Formula & Space group & System & Theory & Remark & Result \\
\hline
NaCAs3 & #1 & - & ML-HSE06 & without LO-TO splitting & highest Γ-point phonon frequency 1100 cm-1 \\
Y9Zr3C2N4 & #166 & - & ML-r2SCAN & - & estimated electronic band gap 0.00 eV \\
orthorhombic RuSb2 (010)/SrHg2As2 (10-11) (P-3m1) heterointerface & - & - & ML-r²SCAN+rVV10 with HSE06 band edges & - & valence-band offset (RuSb2 minus SrHg2As2) -0.50 eV \\
MnSiO4 & #152 & Mn–Si antisite pair, charge: 0 & ML-r2SCAN & - & antisite pair formation energy (nearby sites) 2.30 eV \\
Sc4AsS3 & #139 & (112) facet & ML-r²SCAN+rVV10 & - & electron work function 2.96 eV \\
In0.6875Al0.3125P/In0.3125Ga0.6875As0.9375Sb0.0625 on GaSb(110) & - & - & ML-HSE06 + spin-orbit coupling & this method failed a lab check & valence-band offset (In0.6875Al0.3125P minus In0.3125Ga0.6875As0.9375Sb0.0625) -0.53 eV \\
GeIr2Se5 & #10 & - & ML-DD-RSH-CAM with spin-orbit coupling & - & estimated electronic band gap 1.32 eV \\
UZr2Se6 & #162 & - & ML-r²SCAN+rVV10 & - & estimated electronic band gap 0.35 eV \\